# Properties predicted by machine learning for known or invented materials (not simulated directly)

ML-DFT (r2SCAN) run on rhombohedral Ga₂In₃₁Sc₄N₃₇ [R3], evaluated at temperature T = 300 K finished: volumetric specific heat at constant volume = 2.14 MJ/(m³ K)
ML-r2SCAN+rVV10 run on monoclinic Cs₃Te₂S [C2/m], evaluated at temperature T = 300 K finished: volumetric specific heat at constant volume = 0.96 MJ/(m³ K)
ML-DFT (r2SCAN) run on Mg8Ta7Co8SbO48 [P-1], at 300 K finished: volumetric specific heat at constant volume = 2.89 MJ/(m³ K)
ML-DFT (r2SCAN) run on monoclinic NaScSeS [P2₁], evaluated at temperature T = 300 K finished: volumetric specific heat at constant volume = 1.77 MJ/(m³ K)
ML-r2SCAN+rVV10 run on tetragonal InHg₂AgTe₄ [I4̄2m], evaluated at temperature T = 300 K finished: volumetric specific heat at constant volume = 1.18 MJ/(m³ K)
ML-r2SCAN+rVV10 run on tetragonal MgAs₂ [I4₁22], evaluated at temperature T = 300 K finished: volumetric specific heat at constant volume = 1.59 MJ/(m³ K)
ML-r2SCAN+rVV10 run on BaYLiSe3 [Cmcm], at 300 K finished: volumetric specific heat at constant volume = 1.49 MJ/(m³ K)
ML-DFT (r2SCAN) run on monoclinic Sr₄Tl₃NaTe₂O₁₂ [C2/m], evaluated at temperature T = 300 K finished: volumetric specific heat at constant volume = 2.13 MJ/(m³ K)
ML-DFT (r2SCAN) run on monoclinic Ga₂TaLaSe₂O₅ [P2₁], evaluated at temperature T = 300 K finished: volumetric specific heat at constant volume = 2.04 MJ/(m³ K)
ML-DFT (r2SCAN) run on Y3AlF12 [P-1], at 300 K finished: volumetric specific heat at constant volume = 2.64 MJ/(m³ K)
ML-DFT (r2SCAN) run on rhombohedral Al₄MgAs₄Se [R3m], evaluated at temperature T = 300 K finished: volumetric specific heat at constant volume = 1.57 MJ/(m³ K)
ML-DFT (r2SCAN) run on hexagonal BiSb₇Te₁₉ [P6̄c2], evaluated at temperature T = 300 K finished: volumetric specific heat at constant volume = 1.20 MJ/(m³ K)
ML-r2SCAN+rVV10 run on triclinic Be₁₁Si₇O₂₂N₂ [P1], evaluated at temperature T = 300 K finished: volumetric specific heat at constant volume = 2.46 MJ/(m³ K)
ML-DFT (r2SCAN) run on Ag2PuF6 [P-62m], at 300 K finished: volumetric specific heat at constant volume = 2.73 MJ/(m³ K)
ML-DFT (r2SCAN) run on rhombohedral HoAcO₃ [R3̄c], evaluated at temperature T = 300 K finished: volumetric specific heat at constant volume = 2.25 MJ/(m³ K)
ML-r2SCAN+rVV10 run on orthorhombic Sn₂Cd₂Rb₂AsP₆ [Cmcm], evaluated at temperature T = 300 K finished: volumetric specific heat at constant volume = 1.43 MJ/(m³ K)
ML-r2SCAN+U run on orthorhombic KVO₅As [P2₁2₁2₁], evaluated at temperature T = 300 K finished: volumetric specific heat at constant volume = 2.03 MJ/(m³ K)
ML-r2SCAN+rVV10 run on Ca5As3F [I4/mcm], at 300 K finished: volumetric specific heat at constant volume = 1.64 MJ/(m³ K)
ML-r2SCAN+rVV10 run on tetragonal Ga₂HgSe₄ [I4̄], evaluated at temperature T = 300 K finished: volumetric specific heat at constant volume = 1.54 MJ/(m³ K)
ML-r2SCAN+rVV10 run on monoclinic CdSr₂O₃ [C2/m], evaluated at temperature T = 300 K finished: volumetric specific heat at constant volume = 2.37 MJ/(m³ K)
ML-DFT (r2SCAN) run on tetragonal V₂ZrSrO₈ [I4̄m2], evaluated at temperature T = 300 K finished: volumetric specific heat at constant volume = 2.30 MJ/(m³ K)
ML-DFT (r2SCAN) run on cubic Bi₄La₆O₁₂Se₃ [Fd3̄m], evaluated at temperature T = 300 K finished: volumetric specific heat at constant volume = 1.87 MJ/(m³ K)
ML-DFT (r2SCAN) run on rhombohedral WMg₃O₆ [R3̄], evaluated at temperature T = 300 K finished: volumetric specific heat at constant volume = 2.84 MJ/(m³ K)
ML-DFT (r2SCAN) run on tetragonal InMn₂AgTe₄ [I4̄2m], evaluated at temperature T = 300 K finished: volumetric specific heat at constant volume = 1.23 MJ/(m³ K)
ML-DFT (r2SCAN) run on TiCoBi [F-43m], at 300 K finished: volumetric specific heat at constant volume = 2.16 MJ/(m³ K)
ML-r2SCAN+U run on monoclinic CrB₂F₈ [C2/c], evaluated at temperature T = 300 K finished: volumetric specific heat at constant volume = 2.34 MJ/(m³ K)
ML-DFT (r2SCAN) run on Y3NiAlO7 [P63], at 300 K finished: volumetric specific heat at constant volume = 2.57 MJ/(m³ K)
ML-DFT (r2SCAN) run on Cu2Ta2O7 [Fd-3m], at 300 K finished: volumetric specific heat at constant volume = 2.87 MJ/(m³ K)
ML-r2SCAN+rVV10 run on triclinic AuSiF₆ [P1̄], evaluated at temperature T = 300 K finished: volumetric specific heat at constant volume = 2.58 MJ/(m³ K)
ML-DFT (r2SCAN) run on tetragonal Ga₂SiS [I4̄2d], evaluated at temperature T = 300 K finished: volumetric specific heat at constant volume = 1.72 MJ/(m³ K)
ML-r2SCAN+U run on hexagonal Na₂MnGe₂WO₈ [P6₃mc], evaluated at temperature T = 300 K finished: volumetric specific heat at constant volume = 2.47 MJ/(m³ K)
ML-DFT (r2SCAN) run on orthorhombic ZrHfCa₂Ge₄O₁₄ [Amm2], evaluated at temperature T = 300 K finished: volumetric specific heat at constant volume = 2.34 MJ/(m³ K)